* amorphous Si88Ta10Mg2 oxide: ML-r2SCAN meta-GGA (remark: a learned potential made the glass) formation energy -2.9 eV/atom
* amorphous S60Sc40 oxide: ML-r2SCAN meta-GGA (remark: a learned potential made the glass) formation energy -2.7 eV/atom
* amorphous As26Sb16S58: ML-r²SCAN+D3 (remark: a learned potential made the glass) formation energy -0.1 eV/atom
* amorphous Al64La25V7Si4 oxide: ML-r2SCAN meta-GGA (remark: a learned potential made the glass) formation energy -3.2 eV/atom
* Ge0.13Te0.8Se0.07 glass: ML-r²SCAN+D3 (remark: a learned potential made the glass) formation energy 0.1 eV/atom
* Y0.43Al0.3Si0.27O1.635 glass: ML-r2SCAN meta-GGA (remark: a learned potential made the glass) formation energy -3.4 eV/atom
* Ge0.7Ti0.3O2 glass: ML-r2SCAN meta-GGA (remark: a learned potential made the glass) formation energy -2.4 eV/atom
* Al0.56Mg0.44O1.28 glass: ML-r2SCAN meta-GGA (remark: a learned potential made the glass) formation energy -3.0 eV/atom
* aluminum silicon oxynitride glass (Si/(Al+Si) = 0.43, N/(N+O) = 0.2): ML-r2SCAN meta-GGA (remark: a learned potential made the glass) formation energy -2.6 eV/atom
* Ge0.35Si0.29Se0.36 glass: ML-r²SCAN+D3 (remark: a learned potential made the glass) formation energy -0.1 eV/atom
* Si0.66Ta0.18Al0.16O2.01 glass: ML-r2SCAN meta-GGA (remark: a learned potential made the glass) formation energy -2.9 eV/atom
* As0.22Sb0.11Se0.67 glass: ML-r²SCAN+D3 (remark: a learned potential made the glass) formation energy 0.0 eV/atom
* tantalum strontium silicon oxynitride glass (Sr/(Ta+Sr+Si) = 0.35, Si/(Ta+Sr+Si) = 0.28, N/(N+O) = 0.23): ML-r2SCAN meta-GGA (remark: a learned potential made the glass) formation energy -2.6 eV/atom
* Si0.53Sr0.27Al0.1Ti0.1O1.68 glass: ML-r2SCAN meta-GGA (remark: a learned potential made the glass) formation energy -3.1 eV/atom
* silicon lanthanum oxynitride glass (La/(Si+La) = 0.3, N/(N+O) = 0.38): ML-r2SCAN meta-GGA (remark: a learned potential made the glass) formation energy -2.4 eV/atom
* As0.14Sb0.11Te0.4Se0.35 glass: ML-r²SCAN+D3 (remark: a learned potential made the glass) formation energy 0.0 eV/atom
* amorphous Ti68Ge32 oxynitride with 12% N: ML-r2SCAN meta-GGA (remark: a learned potential made the glass) formation energy -2.4 eV/atom
* Si0.05Sb0.12Se0.67S0.16 glass: ML-r²SCAN+D3 (remark: a learned potential made the glass) formation energy 0.0 eV/atom
* Si0.52Mg0.48O1.52 glass: ML-r2SCAN meta-GGA (remark: a learned potential made the glass) formation energy -2.9 eV/atom
* Pt0.03Ge0.09Te0.44Se0.44 glass: ML-r²SCAN+D3 (remark: a learned potential made the glass) formation energy 0.0 eV/atom
* amorphous Si81Sc19 oxynitride with 10% N: ML-r2SCAN meta-GGA (remark: a learned potential made the glass) formation energy -2.8 eV/atom
* amorphous Ge77Al23 oxynitride with 38% N: ML-r2SCAN meta-GGA (remark: a learned potential made the glass) formation energy -1.7 eV/atom
* amorphous Al81Sr12Si7 oxide: ML-r2SCAN meta-GGA (remark: a learned potential made the glass) formation energy -3.2 eV/atom
* silicon aluminum scandium oxynitride glass (Al/(Si+Al+Sc) = 0.4, Sc/(Si+Al+Sc) = 0.13, N/(N+O) = 0.31): ML-r2SCAN meta-GGA (remark: a learned potential made the glass) formation energy -2.5 eV/atom